ML-r²SCAN predicts that rhombohedral LiCS(SH)₃ (R3̄, No. 148) has an electronic permittivity of 3.56. ML-r2SCAN+rVV10 predicts that Sb(0001) bonded to rutile-type RuO₂(100) (remark: this method failed a lab check) has a work of separation of 0.81 J/m².